Machine-learning estimates, not calculations

## Ir(001) bonded to Pt-terminated PtCoO2(0001)
surrogate r2SCAN+rVV10 results
remark: this method has passed no lab check, and failed one on pairs that react
ideal work of separation (W_sep): 5.92 J/m2

## tetragonal Ta2Se(001)/hexagonal Cr2AlC(0001) interface
surrogate r2SCAN+rVV10 results
separation work: 1.89 J/m2

## cubic AuZn(100)/orthorhombic Cu2GeTe3(010) interface
surrogate r2SCAN+rVV10 results
separation work: 1.18 J/m2

## orthorhombic KO(110)/cubic BaTe(100) interface
surrogate r2SCAN+rVV10 results
separation work: 0.63 J/m2

## cubic CuS2(110)/rhombohedral KErS2(10-14) interface
surrogate r2SCAN+rVV10 results
remark: this method failed a lab check: work of separation
separation work: 0.61 J/m2

## P-6m2 TaN(11-20) on I4/mcm Nb5Si3(101)
surrogate r2SCAN+rVV10 results
separation work: 4.54 J/m2

## cubic Co(100)/tetragonal Co2B(211) interface
surrogate r2SCAN+rVV10 results
separation work: 4.48 J/m2

## cubic Li(100)/cubic LiBr(100) interface
surrogate r2SCAN+rVV10 results
remark: this method failed a lab check: work of separation
separation work: 0.32 J/m2

## rhombohedral Pt3Te4(0001)/orthorhombic BaCu2S2(101) interface
surrogate r2SCAN+rVV10 results
remark: this method failed a lab check: work of separation
separation work: 0.54 J/m2

## Ag(111) on LaScO3(100) (orthorhombic perovskite structure)
surrogate r2SCAN+rVV10 results
remark: this method failed a lab check: a work of adhesion's change between two substrates
ideal work of separation (W_sep): 0.84 J/m2

## cubic GaSb(111)A/trigonal MgAl2C2(0001) interface
surrogate r2SCAN+rVV10 results
separation work: 0.84 J/m2

## tetragonal SrS2(001)/cubic SrTiO3(100) interface
surrogate r2SCAN+rVV10 results
separation work: 0.67 J/m2

## hexagonal Ti3Al(0001)/tetragonal Nb4N5(001) interface
surrogate r2SCAN+rVV10 results
separation work: 3.59 J/m2

## cubic YZn(110)/hexagonal Dy(10-11) interface
surrogate r2SCAN+rVV10 results
separation work: 2.07 J/m2

## cubic Cr(100)/orthorhombic Ba2In2O5(100) interface
surrogate r2SCAN+rVV10 results
remark: this method failed a lab check: work of separation
separation work: 3.52 J/m2

## hexagonal Hf(0001)/cubic NiAl(110) interface
surrogate r2SCAN+rVV10 results
separation work: 3.96 J/m2

## cubic TiRu(100)/cubic HfRu(100) interface
surrogate r2SCAN+rVV10 results
separation work: 5.57 J/m2

## I4/mmm TiGa3(001) on Fm-3m Na2Te(111)
surrogate r2SCAN+rVV10 results
remark: this method failed a lab check: work of separation
separation work: 0.57 J/m2

## Fm-3m CaS(100) on F-43m CuBr(110)
surrogate r2SCAN+rVV10 results
separation work: 0.39 J/m2

## monoclinic Te2O5(001)/cubic Mg2Sn(111) interface
surrogate r2SCAN+rVV10 results
separation work: 1.2 J/m2

## cubic CdTe(110)/tetragonal CdZnTe2(112) [zincblende (110)] interface
surrogate r2SCAN+rVV10 results
separation work: 0.81 J/m2

## trigonal MgBr2(0001)/monoclinic LaNbO4(22-1) interface
surrogate r2SCAN+rVV10 results
separation work: 0.5 J/m2

## Fd-3m ScNi2(110) on R-3m TlErS2(0001)
surrogate r2SCAN+rVV10 results
remark: this method failed a lab check: work of separation
separation work: 1.38 J/m2

## tetragonal NbAs(001)/hexagonal Mg(0001) interface
surrogate r2SCAN+rVV10 results
separation work: 2.47 J/m2

## orthorhombic PtGeSe(100)/tetragonal AlInAs2(001) [zincblende (100)] interface
surrogate r2SCAN+rVV10 results
separation work: 1.14 J/m2

## tetragonal WSi2(001)/tetragonal MgSb2O6(100) interface
surrogate r2SCAN+rVV10 results
remark: this method failed a lab check: work of separation
separation work: 2.83 J/m2

## orthorhombic NiGe(001)/orthorhombic Pt2Ge3(201) interface
surrogate r2SCAN+rVV10 results
separation work: 2.18 J/m2

## cubic NbN(100)/hexagonal Ti2GaC(0001) interface
surrogate r2SCAN+rVV10 results
separation work: 3.73 J/m2

## hexagonal TiB2(10-11)/trigonal Ti3O(0001) interface
surrogate r2SCAN+rVV10 results
separation work: 4.72 J/m2

## hexagonal CrSi2(10-10)/cubic BP(110) interface
surrogate r2SCAN+rVV10 results
separation work: 2.9 J/m2

## rhombohedral AlF3(01-12)/cubic SrCl2(110) interface
surrogate r2SCAN+rVV10 results
separation work: 0.68 J/m2

## Pd(111) bonded to rutile-type GeO2(101)
surrogate r2SCAN+rVV10 results
remark: this method failed a lab check: a work of adhesion's change between two substrates
ideal work of separation (W_sep): 1.29 J/m2